At the ML-r2SCAN meta-GGA level, Ag5Au4Zn2 (P2/m) shows an interband ε2 at 1.5 eV of 15.4.
At the ML-r2SCAN meta-GGA level, Cl3 N2 Sr6 (I4/mmm, tetragonal) shows an interband ε2 at 1.5 eV of 1.49.
According to ML-r2SCAN meta-GGA, RhSr2 intermetallic (P-3m1, trigonal) has an interband ε2 at 1.5 eV of 12.2.
According to ML-r2SCAN meta-GGA, MgTiBa intermetallic (P4/nmm, tetragonal) has an interband ε2 at 1.5 eV of 22.1.